Estimates, from a fitted model

Table. ML-estimated band gap [electron-volts].
Fe1 I2 O11 Sc2 2.5
Ag2GeSe1.3S1.7 1.6
Tl3SbTe2.7Se0.3 0.62
Ag9Bi4Rb4S12 1.4
Cd2V2W2O11 2.0
Ge0.95Se0.7Te0.3 0.71
BaS0.9Mo0.1F 2.4
S1 Si2 1.3
B2 O6 Sr1 Zr1 5.8
Rb2Sn4CdSe16Te3 1.6
Cd4 Se6 Sn1 (Cc) 1.5
Ag4 Gd4 K2 O9 (C2/m) 3.1
InCd4As2.5Br3.5 1.9
Al3Ga0.92In0.08Se6 2.9
Ba3 P4 S16 Y2 3.4
Cu2WS3.96Te0.04 2.1
Al1.9Fe0.1O3 4.7
Rb0.105Cu0.315Bi2Se3 0.65
Zn0.95Be0.05Te 2.4
Mn3 O12 Pb3 W1 1.9
SbO0.2S1.8 1.7
K2Ag4Te1.32Se1.68 1.0
Ca3In1.9Lu0.1Si3O12 5.2
Br0.9Cl0.1F3 3.5
Ba3Sn0.49Bi2.51Se8 0.77
F6 Ge1 O4 Sr5 5.9
K1 S5 Sn1 V1 1.3
Cd3Se4AsBr 2.2
Ag1 Co2 O13 P4 Sc1 3.4
Al6 Cl1 Na3 O10 (P212121) 6.1
CuCSNI0.036Cl0.004 3.8
Cu3 O3 Sb1 Se1 1.0